Output of a DFT surrogate for materials that may not exist:

We ran an ML model of a dielectric-dependent hybrid with spin–orbit coupling on NaSbO3/LaAl0.25Sc0.75O3, (001) orientation, at the in-plane lattice constant of LSAT (remark: this method failed a lab check) and found that its barrier height for holes going from NaSbO3 to LaAl0.25Sc0.75O3 is -1.00 eV.
When a Re(10-11) (P63/mmc)/MnPS3(001) (C2/m) stack is calculated with ML-r2SCAN+rVV10 (remark: this method failed a lab check), the work of separation is 2.28 J m-2.
When mercury thiogallate (space group I-42m, No. 121) (calculated at 300 K) is calculated with ML-r2SCAN, the phonon thermal conductivity of the isotopically pure crystal is 3.4 W m-1 K-1.
When a CaCO3(10-11) (R-3c)/MgMoN2(0001) (P63/mmc) stack is calculated with ML-r2SCAN+rVV10 (remark: this method failed a lab check), the work of separation is 1.83 J m-2.
We ran ML-HSE06 on NaScSn2O6 (space group C2/c, No. 15) and found that its predicted E_gap is 4.17 eV.
When 1L ZrS3 supported on W(111) is calculated with ML-r2SCAN+rVV10 with HSE06 band edges (remark: this method failed a lab check), the φBn is 0.01 eV.
When Ca11YMg7Ni2 (space group P4/mmm, No. 123) is calculated with ML-r2SCAN, the bare plasma frequency ωpl is 3.36 eV.
When the Na(110)/YF3(001) (β-YF3 type) interface is calculated with ML-r2SCAN+rVV10 with HSE06 band edges, the φBn is 2.40 eV.
We ran ML-r2SCAN on V8Bi7 (space group Fm-3m, No. 225) and found that its bulk elastic modulus is 58 GPa.
We ran ML-r2SCAN on amorphous Ta30Cu27Si17Nb26 (remark: a learned potential made the glass) and found that its density is 10.65 g/cm3.
When 1L ZrS2 supported on TiC(100) is calculated with ML-r2SCAN+rVV10, the unrelaxed work of separation W_sep is 0.63 J m-2.
We ran ML-r2SCAN+rVV10 on amorphous As27Ag11Se62 (remark: a learned potential made the glass) and found that its E_form is -0.01 eV atom⁻¹.
When N on O's site in BaHfSi3O9 (space group P-6c2) is calculated with ML-r2SCAN with HSE06 band edges (remark: further charges may be stable), the (0/-1) CTL above the VBM is 2.56 eV.
When Zn3ScN3 (space group P63/m, No. 176) is calculated with ML-r2SCAN, the electronic dielectric permittivity εel (r2SCAN meta-GGA) is 7.44.
When MgCo3C (space group Pm-3m) is calculated with ML-r2SCAN, the bare plasma frequency ωpl is 2.31 eV.
We ran ML-HSE06 on Zn12Ga17N6O2 (space group I-4m2, No. 119) and found that its predicted E_gap is 0.00 eV.
When amorphous Ge32Si24Ga20Te24 is calculated with ML-r2SCAN (remark: a learned potential made the glass), the static k value is 19.6.
We ran ML-r2SCAN on the Pd_Ti–Ti_Pd double antisite in Ti2Pd (space group Pnma, No. 62) (charge: 0) and found that its E_f (close antisite pair) is 1.12 eV.
When a (0001) slab of MgHfGa2Pt3 (space group P-3m1, No. 164) is calculated with ML-r2SCAN, the work function φ is 3.90 eV.
We ran ML-HSE06 on the point defect H_{i} in indium tungstate (space group Pbcn, No. 60) (remark: further charges may be stable) and found that its (+1/0) CTL above the VBM is 4.29 eV.
We ran ML-r2SCAN on amorphous Hf51Al28B21 oxide (remark: a learned potential made the glass) and found that its static k value is 13.0.
We ran ML-r2SCAN+rVV10 on C13H14O3S2 (space group P21, No. 4) and found that its electron effective mass is 7.0 m_e.
When YMnGa2F11 (space group C2/m, No. 12) is calculated with ML-HSE06, the high-frequency dielectric constant ε∞ is 2.08.
When Ca6In3TePb2 (space group P-3m1, No. 164) is calculated with ML-r2SCAN, the ΔEf is -0.76 eV atom⁻¹.